Rough figures, taken from calculations and perturbed at random

compound, space group, case, functional, result
Si3N4, P63/m, "migration of interstitial H, β-phase, charge -1", approximate r2SCAN, migration barrier (along [0 0 1]) 0.97 eV
baddeleyite-type HfO2, -, S_O-Ti_Hf complex, approximate HSE06, thermodynamic charge transition level (-1/-2) from the valence band 5.13 eV